Formula & Space group & Functional & Interband contribution to ε2 at 0.75 eV \\
\hline
La6As2Te3Se & C2/m & ML-r2SCAN & 16.4 \\
Cu6HfSi2 & P4/mmm & ML-r2SCAN & 55 \\
Zn2Pt2CaB & P4/mmm & ML-r2SCAN & 23.9 \\
Pd4Au & Immm & ML-r2SCAN & 54 \\
Ba2Hf2IrPb4N7 & Immm & ML-r2SCAN & 6.4 \\
AlAu3Ca2Si4 & P4/nmm & ML-r2SCAN & 28.2 \\
Sr3Pd7Ag2 & R-3m & ML-r2SCAN & 27.6 \\
Zn4Ni5Mg & P4/mmm & ML-r2SCAN & 32.0 \\
Y2CuZn5 & Cmcm & ML-r2SCAN & 74 \\
ScCr3Ba4Se8 & R-3m & ML-r2SCAN+rVV10 & 4.31 \\
Pt12In3Hf2Y3 & C2/m & ML-r2SCAN & 47.4 \\
ThMn2Si2 & I4/mmm & ML-r2SCAN & 28.6 \\
RhZrSc2 & P4/mmm & ML-r2SCAN & 54 \\
Rh5MnTi2 & Pbam & ML-r2SCAN & 45.2 \\
Sn12BTe15As2 & P-6 & ML-r2SCAN+rVV10 & 14.0 \\
Ru14Ag15InCa14Ba8 & R-3m & ML-r2SCAN & 41.0 \\